Surrogate-model predictions

When the Cd (0001)/Si-terminated CoSi (111) interface is calculated with ML-r²SCAN+rVV10 (remark: this method has passed no lab check, and failed one on pairs that react), the work of interfacial separation per unit area is 1.9 J m-2.